Machine-learning estimates for possibly hypothetical materials (not calculations)

At the ML-r2SCAN meta-GGA level, Al₂NiBH₄Au₂ (space group No. 139) shows a predicted bandgap energy of 0.00 eV. At the ML-r²SCAN with HSE06 band edges level, ReB₂ on Si(001), with Au segregation (remark: this method failed a lab check) shows an n-type barrier height of 0.52 eV. At the ML-evGW0 level, ordered Na₀.₅Li₀.₅SbS₂ (space group No. 5) shows a predicted bandgap energy of 1.77 eV. According to ML-r2SCAN meta-GGA, amorphous Sb₀.₁₇P₀.₃₃Se₀.₅ (remark: a learned potential made the glass) has a static k value of 17.2. According to ML-r2SCAN meta-GGA, In₆FeTi (112) (space group No. 123) has an adsorption energy of CO calculated with the r²SCAN functional of -1.61 eV. At the ML-r2SCAN meta-GGA level, IrNi₃B₂ (001) (space group No. 12) shows a surface energy per unit area of 2.25 J/m2. According to ML-r2SCAN meta-GGA, amorphous As61Ta35Ti4 oxynitride with 40% N (remark: a learned potential made the glass) has a predicted band gap including tail states of 2.20 eV. According to ML-r²SCAN+rVV10, Ga₂Mg₃Se₆ (011̄2) (space group No. 146) has a surface energy per unit area of 0.56 J/m2. At the ML-r2SCAN meta-GGA level, PtMgBa₃O₆ (space group No. 167) shows a hole eff. mass of 2.97 m0. At the ML model of the study of adsorption in HSE06+D4 (starting from r²SCAN's structures) level, CaBa₂O₃ (210) (space group No. 62) shows a hydrogen adsorption energy E_ads at the HSE06-D4 level of 0.26 eV. According to ML-r2SCAN meta-GGA, Mg₂Si₃Zn₆ (space group No. 2) has an unscreened plasma frequency of 3.93 eV. At the ML-r2SCAN meta-GGA level, a Tl/a-HfSiO₄ gate stack (remark: a learned potential made the glass) shows an ideal work of separation with unrelaxed surfaces of 0.23 J/m2. According to ML-r²SCAN+rVV10, Pt(111) on Y-ended YB2(0001) (aluminium diboride structure) (remark: this method failed a lab check) has a reversible work per unit area to separate the interface into two free surfaces of 4.97 J/m2. According to ML-r²SCAN+rVV10, amorphous aluminum hafnium germanium oxynitride (Hf/(Al+Hf+Ge) = 0.39, Ge/(Al+Hf+Ge) = 0.09, N/(N+O) = 0.47) (remark: a learned potential made the glass) has a mass per unit volume of 6.44 g/cc. According to ML-r2SCAN meta-GGA, SmDy3Bi4Se12 (space group R3m) has a formation energy from the elements of -1.28 eV/atom. According to ML-r²SCAN+U, BeMg₄Ca₃O₈ (100) (space group No. 82) (from the bulk band edges) has a VBM depth below vacuum of 5.17 eV.